# A fitted model's guesses for possibly hypothetical materials (not simulated directly)

Task: estimate the ML-HSE06 + spin-orbit coupling result for InₓAl₁₋ₓAs (x = 0.5625)/HgₓZn₁₋ₓTe (x = 0.25), (001) orientation, at the in-plane lattice constant of GaAs (remark: this method failed a lab check).
Answer: hole barrier from the first layer into the second -0.63 eV

Task: estimate the ML-r2SCAN with HSE06 band edges result for PdGa on Ge(001) (remark: this method failed a lab check).
Answer: electron barrier 0.63 eV

Q: What does ML-r2SCAN give for a-Al₁₆Si₁₃.₆B₁₀.₄O₄₆.₉N₁₃.₂ (remark: a learned potential made the glass)?
A: The static dielectric constant is 6.18.

Q: What does ML-r2SCAN+rVV10 with HSE06 band edges give for GaSb(110)/RuIn₃(101), fit 4?
A: The valence offset (film less substrate) is 0.13 eV.